# Learned estimates of DFT results for possibly hypothetical materials (not first-principles results)

We ran an ML model of a dielectric-dependent hybrid with spin–orbit coupling on the Ba0.5Pb0.5Hf0.75Ti0.25O3/NaNbO3 heterojunction (substrate: SrTiO3(001)) (remark: this method failed a lab check) and found that its conduction band offset ΔE_c (positive if lower in Ba0.5Pb0.5Hf0.75Ti0.25O3) is -0.92 eV.
We ran an ML model of a dielectric-dependent hybrid with spin–orbit coupling on the β-Al0.5In0.25Ga1.25O3/β-Al0.5Ga1.5O3 heterojunction (substrate: β-Al1.5Ga0.5O3(010)) (remark: this method failed a lab check) and found that its conduction band offset ΔE_c (positive if lower in β-Al0.5In0.25Ga1.25O3) is 0.35 eV.